Machine-learning estimates, not calculations

With ML-r2SCAN, we obtain for interstitial Sb, q = +3 in zinc-blende CdTe a hopping barrier for long-range diffusion of 1.02 eV.

Calculations on Ta_i^+2 in zinc-blende ZnSe with ML-predicted r2SCAN yield a rate-limiting migration barrier of 1.41 eV.

Calculations on C migration by the vacancy mechanism in BeO (P63mc) (wurtzite, on O's site, paired with a vacancy of O, charge +2) with surrogate r2SCAN yield a rate-limiting migration barrier of 2.76 eV.

Calculations on Mo atom at an interstitial site in the +2 charge state in SiC (4H) with ML-estimated r2SCAN yield a migration barrier of 3.12 eV.

Calculations on diffusing Fe interstitials in the +2 charge state in rutile GeO2 with ML-predicted r2SCAN yield a rate-limiting migration barrier of 1.12 eV.

Calculations on As_O with a neighbouring V_O, q = -1 in HfO2 (P21/c) (monoclinic) with ML-predicted r2SCAN yield a diffusion barrier of 3.3 eV.

Calculations on the Te_Ni–V_Ni complex in NiSi (Pnma) (orthorhombic) with ML-r2SCAN yield a hopping barrier for long-range diffusion of 2.45 eV.

Calculations on mobile interstitial C in the -2 charge state in ZnTe (zinc-blende) with estimated HSE06 yield a migration enthalpy of 0.99 eV.

Calculations on Si migration by the interstitial mechanism in C (Fd-3m) (diamond-cubic, charge -2) with estimated r2SCAN yield a rate-limiting migration barrier of 4.41 eV.

Calculations on vacancy-assisted F on S sites (with V_S) in charge state -1 in ZnS (F-43m) (zinc-blende) with ML-r2SCAN yield a migration barrier of 2.35 eV.

With ML-estimated HSE06, we obtain for Sb_Ge bound to a nearest-neighbour Ge vacancy carrying total charge +1 in Ge (diamond-cubic) a rate-limiting migration barrier of 1.01 eV.

With ML-estimated r2SCAN, we obtain for I(O) diffusing via V(O) in charge state +1 in Y2O3 (Ia-3) (bixbyite) a migration barrier of 3.02 eV.